Estimates, from a fitted model

# ML-estimated Debye temperature [kelvins]; ML-estimated thermal conductivity κ [W/(m K)]; ML-estimated bulk modulus K [GPa]; ML-estimated formation enthalpy [eV/atom]
PdCaGe is 280, 21.1, 79, -0.8
Au₂Ca₂Se is 190, 24.3, 62, -1.1
P₃Mo₇ is 440, 13.6, 251, -0.45
AlMg₂Ga is 340, 54, 53, -0.13
fluorine is 160, 2.33, 4.01, -0.22
Ba₂Cs₂NiSe₂O₂ is 160, 0.87, 30.2, -1.8
Cu₄NaP₂ is 280, 17.1, 75, -0.26
Mo₅P₀.₅B₂.₅ (I4/mcm) is 520, 23.6, 293, -0.38